# Properties predicted by machine learning for real and hypothetical materials

Calculations on Pm-3m Ti3AlN (100) on Cc Cu2SiSe3 (010), fit 2 with ML-r2SCAN+rVV10 (remark: this method failed a lab check) yield a work of separation of 2.1 J/m².
With ML-r2SCAN, we obtain for 4H-SiC (000-1) contacted by Y3Si5 an interface energy of 1.6 J/m².